The following values are all machine-learning estimates of the named functional's results, rather than calculations or measurements. Some random noise has been added.

What does ML-HSE give for the E_b (positive if bound) for neutral pair from neutral constituents of Mn substituting for Zn paired with F substituting for S in cubic zinc sulphide? about 0.34 eV.
As for the complex formed by the B interstitial and the Cr interstitial in theta-alumina, the E$_b$ (positive = bound) for neutral pair from neutral constituents with ML-HSE comes out at 2.6 eV.
The predicted complex binding energy for neutral defects (positive means attraction) for the Cu(Hf)–Te(O) center in ferroelectric orthorhombic HfO2, using ML-HSE, is about 4.0 eV.
In the case of the (C_N–Pt_i) defect complex in beta-Si3N4, the binding energy (positive if they attract) (between neutral defects) from ML-HSE is about 4.73 eV.
The ML-HSE data give the defect-defect binding energy for a complex of the Cr-on-W substitution and a vacancy left by a missing W atom at nearest-neighbour separation in 1L WS2 (remark: all defects neutral) as 0.6 eV.
In this work, the binding energy Eb for neutral pair from neutral constituents (energy cost of separating the pair) for a complex of N incorporated on the O sublattice and Pt incorporated on the Sn sublattice in cassiterite (tin(IV) oxide) at the ML-HSE level is 0.8 eV.
Estimated binding energy (drop in energy from two distant neutral defects to one neutral pair) for an added Au atom on top of the layer adjacent to H at a site normally held by S in 1L WS2 (ML-HSE): 1.5 eV.
Here the binding energy (positive if they attract) (between neutral defects) for the complex formed by sulfur at an interstitial site and a cobalt substitutional on titanium in antiferrodistortive strontium titanium oxide is given by ML-HSE as 1.5 eV.
Within the ML-HSE approximation, the binding energy (positive if they attract) (between neutral defects) for the manganese–antimony complex (Mn_{i}–Sb_{O}) in hexagonal La2O3 (P-3m1) takes the value 3.8 eV.
